Values estimated by a neural network for materials that may not exist.

Within ML-r2SCAN+rVV10, hexagonal LiO(0001) on top of cubic TiC(100), fit 2 (remark: this method failed a lab check) is found to have an interfacial work of separation of 1.48 J/m^2.
Within ML-r2SCAN+rVV10, orthorhombic BaZnOS(110) on top of hexagonal Tc(0001) (remark: this method failed a lab check) is found to have an interfacial work of separation of 2.13 J/m^2.
Within ML-r2SCAN+rVV10, SiO2(001) [P41212] on top of orthorhombic TiSi(110) (remark: this method failed a lab check) is found to have an interfacial work of separation of 2.11 J/m^2.
tetragonal SrS2(112) on top of orthorhombic TiGe2(111) was studied in ML-r2SCAN+rVV10 (remark: this method failed a lab check), where its interfacial work of separation equals 0.93 J/m^2.